1. HgxCd1−xTe (x = 0.6875)/HgxMg1−xTe (x = 0.1875) heterojunction on GaSb(001): ML-HSE06+SOC (remark: this method failed a lab check) conduction band offset Ec(Hg0.1875Mg0.8125Te) − Ec(Hg0.6875Cd0.3125Te) 1.22 eV
2. Ge/ZnxMg1−xSe (x = 0.875) heterojunction on Si0.25Ge0.75(001): ML-HSE06+SOC (remark: this method failed a lab check) conduction band offset Ec(Zn0.875Mg0.125Se) − Ec(Ge) 0.04 eV
3. GaAs1−xPx (x = 0.5625)/GaAs heterojunction on Ge(001): ML-HSE06+SOC (remark: this method failed a lab check) conduction band offset Ec(GaAs) − Ec(GaAs0.4375P0.5625) -0.21 eV
4. In0.6875Al0.3125As0.75Sb0.25/AlP1−xSbx (x = 0.875) heterojunction on In0.8125Ga0.1875As(110): ML-HSE06+SOC (remark: this method failed a lab check) conduction band offset Ec(AlP0.125Sb0.875) − Ec(In0.6875Al0.3125As0.75Sb0.25) 0.62 eV
5. AlAs0.875P0.125/InP on ZnSe(110): ML-HSE06+SOC (remark: this method failed a lab check) conduction band offset Ec(InP) − Ec(AlAs0.875P0.125) -0.21 eV
6. AlxGa1−xP (x = 0.375)/InxAl1−xP (x = 0.1875) heterojunction on GaP(001): ML-HSE06+SOC (remark: this method failed a lab check) conduction band offset Ec(In0.1875Al0.8125P) − Ec(Al0.375Ga0.625P) -0.31 eV
7. Hg0.375Zn0.625S0.625Se0.375/GaSb heterojunction on In0.75Al0.25As(001): ML-HSE06+SOC (remark: this method failed a lab check) conduction band offset Ec(GaSb) − Ec(Hg0.375Zn0.625S0.625Se0.375) 0.84 eV
8. Zn0.625Mg0.375S0.375Se0.625/AlxGa1−xAs (x = 0.875) heterojunction on Ge(110): ML-HSE06+SOC (remark: this method failed a lab check) conduction band offset Ec(Al0.875Ga0.125As) − Ec(Zn0.625Mg0.375S0.375Se0.625) 0.15 eV
9. MgS1−xSex (x = 0.5)/In0.125Al0.6875Ga0.1875As0.5625Sb0.4375 heterojunction on In0.875Al0.125P(001): ML-HSE06+SOC (remark: this method failed a lab check) conduction band offset Ec(In0.125Al0.6875Ga0.1875As0.5625Sb0.4375) − Ec(MgS0.5Se0.5) 0.06 eV
10. Si1−xGex (x = 0.96875)/Si1−xSnx (x = 0.875) heterojunction on Ge(001): ML-HSE06+SOC (remark: this method failed a lab check) conduction band offset Ec(Si0.125Sn0.875) − Ec(Si0.03125Ge0.96875) -0.09 eV
11. In0.5Al0.125Ga0.375As/In0.0625Al0.9375As0.5625Sb0.4375 on GaAs(001): ML-HSE06+SOC (remark: this method failed a lab check) conduction band offset Ec(In0.0625Al0.9375As0.5625Sb0.4375) − Ec(In0.5Al0.125Ga0.375As) 0.34 eV
12. InP/AlAs heterojunction on GaAs(001): ML-HSE06+SOC (remark: this method failed a lab check) conduction band offset Ec(AlAs) − Ec(InP) 0.30 eV